# Machine-learning estimates for materials that may not exist

ML-r²SCAN predicts that AgCuRhGa (F4̄3m) has a bare Drude plasma energy of 6.7 eV.
ML-r²SCAN predicts that Hf3Nb2Ge3 (P63/mcm) has a bare Drude plasma energy of 2.7 eV.
ML-r²SCAN gives Pt₅Au (P4/mmm) a bare Drude plasma energy of 6.6 eV.
ML-r²SCAN predicts that ScGa₂AgRh₂ (P4̄) has a bare Drude plasma energy of 3.8 eV.
ML-r²SCAN predicts that YAl₂As (C2/m) has a bare Drude plasma energy of 3.4 eV.
ML-r2SCAN+rVV10 gives Pt₄CuSb₃ (P6₃/m) a bare Drude plasma energy of 4.2 eV.
ML-r²SCAN predicts that La4Pd3Ag (Pmm2) has a bare Drude plasma energy of 4.2 eV.
ML-r²SCAN predicts that Ag7Zn2GaBi2 (Cmmm) has a bare Drude plasma energy of 5.7 eV.
ML-r²SCAN predicts that TbPd2Ge2 (I4/mmm) has a bare Drude plasma energy of 5.5 eV.
ML-r²SCAN predicts that Sc₂P (P3̄m1) has a bare Drude plasma energy of 2.4 eV.
ML-r²SCAN gives La4As8Pd3PtRh2 (Pmm2) a bare Drude plasma energy of 3.2 eV.
ML-r²SCAN predicts that V12ZnAl3 (Pmmm) has a bare Drude plasma energy of 2.1 eV.
ML-r2SCAN+rVV10 gives AgMg₂TeS₃ (R3̄m) a bare Drude plasma energy of 2.5 eV.
ML-r²SCAN gives BaIrPd₂Sn₄ (R3̄m) a bare Drude plasma energy of 4.5 eV.
ML-r²SCAN predicts that MnIr₂Ge (P4/mmm) has a bare Drude plasma energy of 3.9 eV.
ML-r²SCAN gives HfTaAlC (P6₃mc) a bare Drude plasma energy of 4.0 eV.
ML-r²SCAN gives Pt₂AuSi₄ (R3̄m) a bare Drude plasma energy of 5.8 eV.
ML-r²SCAN gives Ru₅Mg₄ (I4/mmm) a bare Drude plasma energy of 3.2 eV.
ML-r²SCAN predicts that GdAg₂Al₂ (P4/nmm) has a bare Drude plasma energy of 5.1 eV.
ML-r²SCAN predicts that Pd₅Si₂Te₂ (C2/m) has a bare Drude plasma energy of 3.7 eV.
ML-r²SCAN predicts that Hf₂Ni₉Mg (P4/mmm) has a bare Drude plasma energy of 2.9 eV.
ML-r²SCAN gives ZrCuZn6 (R-3m) a bare Drude plasma energy of 5.0 eV.
ML-r²SCAN predicts that Ba₂PtZn₃Ge₄ (Cmcm) has a bare Drude plasma energy of 4.0 eV.
ML-r²SCAN predicts that MnNiPdAl (F4̄3m) has a bare Drude plasma energy of 7.0 eV.
ML-r²SCAN predicts that Sr₂Zn₂SnSi (P6̄m2) has a bare Drude plasma energy of 1.8 eV.
ML-r²SCAN gives Hf2MoGa (I4/mcm) a bare Drude plasma energy of 3.9 eV.
ML-r²SCAN predicts that Nb₆W (C2/c) has a bare Drude plasma energy of 7.2 eV.
ML-r²SCAN gives Y2FeCoC (P4/mmm) a bare Drude plasma energy of 2.3 eV.
ML-r²SCAN predicts that Sr4Mg (I4/mmm) has a bare Drude plasma energy of 3.2 eV.
ML-r²SCAN predicts that LaNbGa (P4/nmm) has a bare Drude plasma energy of 3.6 eV.
ML-r²SCAN gives Ti₅ZnAsPt₅ (P4/mmm) a bare Drude plasma energy of 3.6 eV.
ML-r²SCAN gives Y₂MgSn (P4/mmm) a bare Drude plasma energy of 3.4 eV.